1. monoclinic Cu6Sn5 (001)/rhombohedral TlBiS2 (10-14) interface: ML-r²SCAN+rVV10 with HSE06 band edges (remark: this method failed a lab check) barrier height Φ_Bn -0.34 eV
2. trigonal Ag2F (10-10)/cubic NaBr (100) interface: ML-r²SCAN+rVV10 with HSE06 band edges (remark: this method failed a lab check) barrier height Φ_Bn 2.87 eV
3. α-Tl (10-10)/cubic ZnS (110) interface: ML-r²SCAN+rVV10 with HSE06 band edges (remark: this method failed a lab check) barrier height Φ_Bn 1.44 eV
4. cubic CoAl (110)/rhombohedral Ba2NF (10-14) interface: ML-r²SCAN+rVV10 with HSE06 band edges (remark: this method failed a lab check) barrier height Φ_Bn 0.88 eV
5. antifluorite Rh2P (111)/cubic Rb2Se (111) interface: ML-r²SCAN+rVV10 with HSE06 band edges (remark: this method failed a lab check) barrier height Φ_Bn 0.69 eV
6. Im-3m Ta(110) on F-43m ZnS(100): ML-r²SCAN+rVV10 with HSE06 band edges (remark: this method failed a lab check) barrier height Φ_Bn 1.56 eV
7. orthorhombic V3B4 (001)/cubic LaAlO3 (110) interface, coincidence cell 2: ML-r²SCAN+rVV10 with HSE06 band edges (remark: this method failed a lab check) barrier height Φ_Bn 0.73 eV
8. B2 ThTe (110)/chalcopyrite CuBS2 (103) interface: ML-r²SCAN+rVV10 with HSE06 band edges (remark: this method failed a lab check) barrier height Φ_Bn 1.09 eV